These calculated values have been blurred a little, so none is exact

We ran approximate DFT-HSE06 on the La$_{Hf}$-N$_{O}$ associate in monoclinic hafnium dioxide (space group P2$_1$/c, monoclinic) (remark: La_Hf–N_O(+5) may not be converged; the host may rearrange around La_Hf(+2); the host may rearrange around N_O(+6); N_O(+6) may not be converged) and found that its E$_b$ for Fermi level at the host's own trapped hole's level (energy released on pairing) is 0.3 eV.
When the Ge$_{Si}$-O$_{C}$ associate in 4H-carborundum is calculated with approximate DFT-HSE06, the E$_b$ for (Ge$_{Si}$-O$_{C}$)$^{+2}$ from Ge$_{Si}^{0}$ + O$_{C}^{+2}$ (energy released on pairing) is 0.01 eV.